# A fitted model's guesses for known or invented materials (not first-principles results)

ML-r2SCAN+rVV10 run on monoclinic NaGeTe2 (P2/c) finished: estimated Eg^dir = 1.02 eV
ML-r2SCAN+rVV10 run on monoclinic CsGaSb2 (C2/c) finished: estimated Eg^dir = 0.61 eV
ML-r2SCAN run on orthorhombic Ba6Ra4Y10Se25 (Fmm2) finished: estimated Eg^dir = 1.76 eV
ML-HSE06 run on C9H21O4Ge (P63) finished: estimated Eg^dir = 6.55 eV
ML-HSE06 run on trigonal SbBC2 (P3m1) finished: estimated Eg^dir = 1.95 eV
ML-HSE06 run on IrLaMnFeO6 (Pc) finished: estimated Eg^dir = 1.45 eV
ML-HSE06 run on cubic Cs3K3Sb2Se3S3 (P213) finished: estimated Eg^dir = 3.23 eV
ML-HSE06 run on orthorhombic Sr6AlIn3Fe6O21 (Cmc21) finished: estimated Eg^dir = 3.68 eV
ML-HSE06 run on Zn2PGe (Pca21) finished: estimated Eg^dir = 1.02 eV
ML-r2SCAN+U run on monoclinic BaWF7 (P21/m) finished: estimated Eg^dir = 2.05 eV
ML-r2SCAN+U run on monoclinic Li2VO3 (Cc) finished: estimated Eg^dir = 1.16 eV
ML-HSE06 run on monoclinic Ag2ZnSiTe2Se2 (C2) finished: estimated Eg^dir = 1.48 eV
ML-HSE06 run on Sr2SnO4 (Imma) finished: estimated Eg^dir = 3.82 eV
ML-HSE06 run on trigonal RbCsTiCl6 (P-31c) finished: estimated Eg^dir = 3.58 eV
ML-HSE06 run on FrAs4O6I (P6/mmm) finished: estimated Eg^dir = 4.13 eV
ML-HSE06 run on rhombohedral Sc2(CN2)3 (R-3c) finished: estimated Eg^dir = 4.62 eV
ML-HSE06 run on orthorhombic AlTaS4 (I222) finished: estimated Eg^dir = 1.55 eV
ML-HSE06 run on RbNbV3F18 (P-1) finished: estimated Eg^dir = 2.93 eV
ML-r2SCAN run on orthorhombic GaB3C3 (Pnma) finished: estimated Eg^dir = 1.29 eV
ML-HSE06 run on triclinic CsLa3Tl2Te6 (P1) finished: estimated Eg^dir = 2.09 eV
ML-HSE06 run on triclinic BaMnCuAgF12 (P1) finished: estimated Eg^dir = 2.44 eV
ML-r2SCAN run on monoclinic KRb4SbO5 (C2/m) finished: estimated Eg^dir = 2.17 eV
ML-r2SCAN run on rhombohedral Cs3MoO3F3 (R3) finished: estimated Eg^dir = 4.35 eV
ML-HSE06 run on monoclinic K4TiV3Sn4Cl24 (Cc) finished: estimated Eg^dir = 1.34 eV